# Properties predicted by machine learning for known or invented materials (not first-principles results)

Compound	Symmetry	Method	Solar absorptance α$_{s}$ (opaque) [%]
hexagonal AuTiS$_{2}$ (gold titanium sulfide)	P6$_{3}$/mmc	ML-r²SCAN	62.8
BiSn3	Cmcm	ML-r²SCAN	18.8
orthorhombic Cr$_{2}$MoAs$_{12}$ (chromium molybdenum arsenide)	Imma	ML-r²SCAN	50.8
monoclinic C$_{2}$Se$_{3}$Rh	C2/m	ML-r²SCAN	64.2
CaAu3Ge	P4/nmm	ML-r²SCAN	34.6
trigonal BaTi$_{8}$S$_{16}$ (barium titanium sulfide)	P$\bar{3}$m1	ML-r2SCAN+rVV10	66.1
MgTi6Ga4NiIrPt	I-4m2	ML-r²SCAN	43.6
orthorhombic Zn$_{5}$AlLiSi$_{6}$F	Cmmm	ML-r²SCAN	53.0
V2Pt2Mg2InAl	P-4m2	ML-r²SCAN	48.8
tetragonal ScMgNiP$_{2}$ (scandium magnesium nickel phosphide)	I$\bar{4}$m2	ML-r²SCAN	52.9
tetragonal MgW$_{2}$ intermetallic	I4/mmm	ML-r²SCAN	45.1
rhombohedral Ti$_{6}$TaZn intermetallic	R$\bar{3}$m	ML-r²SCAN	40.7
orthorhombic Si$_{3}$Rh$_{2}$Pd$_{2}$Ge$_{4}$	Immm	ML-r²SCAN	42.5
monoclinic YRh$_{6}$B$_{5}$ (yttrium rhodium boride)	C2/m	ML-r²SCAN	46.0
monoclinic MgPdHg$_{2}$ intermetallic	Cm	ML-r²SCAN	29.8
cubic Sn$_{2}$Sr$_{6}$NSi	Fm$\bar{3}$m	ML-r2SCAN+rVV10	64.0